Predictions of a model fitted to DFT for real and hypothetical materials (not first-principles results).

Calculations on Mg5AuGa2 (Pbam) with ML-r2SCAN yield a lowest plasmon of 12.0 eV.
With ML-r2SCAN, we obtain for Ni3Ti4 (I-43d, #220) a lowest plasmon of 14.9 eV.
Calculations on HfY3Zn3 (C2/m, #12) with ML-r2SCAN yield a lowest plasmon of 13.3 eV.
Calculations on As2PaScV2 (I4mm, #107) with ML-r2SCAN yield a lowest plasmon of 17.9 eV.
Calculations on LaSc2Te4 (Cmcm, #63) with ML-r2SCAN+rVV10 yield a lowest plasmon of 15.4 eV.
With ML-r2SCAN, we obtain for MoRh6Ta (P4/mmm, #123) a lowest plasmon of 9.7 eV.
Calculations on C2Ga2ScZr3 (P3m1, #156) with ML-r2SCAN yield a lowest plasmon of 15.7 eV.
With ML-r2SCAN, we obtain for Mg4Pd4Y3 (Immm, #71) a lowest plasmon of 10.6 eV.
With ML-r2SCAN, we obtain for Mg4Ti4Fe3Sb2Rh5 (P-4) a lowest plasmon of 16.1 eV.
Calculations on Au3GeY2Zn4 (P-4m2, #115) with ML-r2SCAN yield a lowest plasmon of 12.7 eV.
Calculations on InP2Pt7 (I4/mmm, #139) with ML-r2SCAN yield a lowest plasmon of 19.4 eV.
Calculations on W-phase MgYZn2 with ML-r2SCAN yield a lowest plasmon of 12.8 eV.
Calculations on C2Mo2Ta (P63/mmc, #194) with ML-r2SCAN yield a lowest plasmon of 22.1 eV.
Calculations on Bi2GaSc6 (P-62m, #189) with ML-r2SCAN yield a lowest plasmon of 14.5 eV.
With ML-r2SCAN, we obtain for P4Rh4Y3 (Immm, #71) a lowest plasmon of 18.3 eV.
With ML-r2SCAN, we obtain for AsHoPd2 (Pnma, #62) a lowest plasmon of 14.6 eV.
With ML-r2SCAN, we obtain for Li3Ge2Sb2 (P-1) a lowest plasmon of 13.9 eV.
Calculations on Mg4P6Rh7 (Im-3m, #229) with ML-r2SCAN yield a lowest plasmon of 20.6 eV.
With ML-r2SCAN, we obtain for Ca4PtZn3 (Pmm2, #25) a lowest plasmon of 10.1 eV.
With ML-r2SCAN, we obtain for MnPtRuTa (Cmmm, #65) a lowest plasmon of 13.6 eV.
With ML-r2SCAN, we obtain for AgCa24Cu12In (P2/c, #13) a lowest plasmon of 9.6 eV.
Calculations on Ru3Co4Rh (P4/mmm) with ML-r2SCAN yield a lowest plasmon of 10.7 eV.
With ML-r2SCAN, we obtain for Al14In8La7NiTb (P6/mmm, #191) a lowest plasmon of 12.8 eV.
With ML-r2SCAN+rVV10, we obtain for NiS8Ti7 (Pm, #6) a lowest plasmon of 21.0 eV.